Estimates, from a fitted model

For each compound: ML-estimated formation enthalpy [eV atom⁻¹]; ML-estimated maximum zone-centre phonon frequency [cm-1]
SiNi2Se4 = -0.46, 421
Zr3O8 = -3.2, 908
Ta4Sb3 = -0.23, 230
BaAsSe3 = -1.1, 282
Sn2F5 = -2.4, 532
Ce2ScZr3 = -0.09, 199
AgRuSe3 = -0.29, 254
Sc2Zn17 = -0.25, 270
rubidium hexafluorotitanate = -3.4, 636
Ta4Pt7 = -0.69, 178
Ba2RhF7 (No. 14) = -3.3, 587
Ho4Si3Ni6S2O24 = -2.5, 1152
La2.24Nb1.76O6.91 = -3.4, 756
Mo2.01Co0.99 = 0.01, 318
Cs9Y6AsI30 = -1.6, 176
HfAl2.1Zn0.9 = -0.44, 326
AlSb3F18 = -2.6, 794
potassium metatitanate = -2.7, 791
cobalt digermanide = -0.14, 274
ReP2O7 = -2.1, 1262
CaCeO3 = -3.6, 592
indium(III) chloride = -1.4, 309
Nb6.6Pt6.4 = -0.62, 208
Se0.87Te0.13 = -0.01, 232
Rb3SbO3 = -1.7, 594
beryllium phosphide = -0.49, 677
Li23B6 = -0.10, 638
MnSiS4 = -0.78, 587
Ag3S4Tl = -0.15, 349
Ca2O3 = -2.7, 718
LaO2 = -3.3, 689
Ag2AsS3F = -0.43, 502